Machine-learning estimates for known or invented materials.

We ran ML-r²SCAN+rVV10 on Sn and Ba on each other's sites in BaY₂SnSe₆ (#62) (charge: 0) and found that its close anti-site pair energy is 1.69 eV.

We ran ML-HSE on ZnCN₂ (zinc cyanamide) (#11) and found that its clamped-ion dielectric permittivity ε(∞) is 3.66.

We ran ML-r²SCAN on Sc₄Ni₂Pd (#166) and found that its predicted energy band gap is 0.00 eV.

We ran ML-r²SCAN on SrRh3Cu2 (P6/mmm) and found that its ωp is 3.75 eV.

We ran ML-r²SCAN+rVV10 on Cu₆HfNbTe₇I (#1) (temperature: 300) and found that its direction-averaged phonon thermal conductivity of the isotopically pure crystal at 300 K from the Boltzmann transport equation with r2SCAN is 1.77 W/(m K).

When ZrCu₅ on top of cadmium sulfide (0001) is calculated with ML-r²SCAN with HSE06 band edges (remark: this method failed a lab check), the φBn is -0.22 eV.

We ran ML-r²SCAN+rVV10 on Cs₂GeS₄ (#12) (remark: without LO-TO splitting) and found that its ω_max(Γ) is 502 cm-1.

When BaSb₂Te₄ (#63) is calculated with ML-r²SCAN+rVV10, the predicted energy band gap is 0.15 eV.